All results below come from a machine-learned surrogate that estimates what the named method would give; none is a calculation or measurement. Some random noise has been added.

The estimated r²SCAN relaxed separation work (lower of the values for leaving the impurity on the film or on the substrate) for an overlayer of Ir(001) on VN(110) (rock salt type) with 6.3 atoms/nm² of nitrogen at the buried interface (remark: not checked against measurements) is 2.0 J/m^2.
Entry for Nb(110) deposited over 13.7 atoms/nm² of magnesium on Ru-terminated RuSi(111) (caesium chloride type) (remark: not checked against measurements): estimated r²SCAN film-substrate work of separation (including relaxation, with the impurity remaining on the surface where it is more stable) = 2.3 J/m^2.
As for the Ta(110)/YAlO3(100) (orthorhombic perovskite type) interface with 1.4e15 boron atoms per square centimetre (remark: this method failed a lab check: a work of adhesion's change between two substrates), the work of separation with estimated r²SCAN+rVV10 comes out at 1.7 J/m^2.
For a system consisting of Au(111) in contact with CoSi(110) (FeSi type) across an interface containing 0.64 ML of sulfur (remark: this method has passed no lab check, and failed one on pairs that react), the estimated r²SCAN+rVV10 relaxed separation work is about 0.4 J/m^2.
With the estimated r²SCAN functional, the work of separation (relaxed separated slabs minus the joined interface, per unit area, with the impurity on its preferred side) for Ga2O3(0001) (corundum structure) covered first with 4.7e14 atoms/cm² of boron and then with Ni(111) (remark: not checked against measurements) works out to 2.9 J/m^2.
We report the estimated r²SCAN+rVV10 work of separation for SiC(110) (zinc blende structure) coated with Ni(001), with 3/4 ML of oxygen at the boundary (remark: this method failed its lab check) as 2.6 J/m^2.
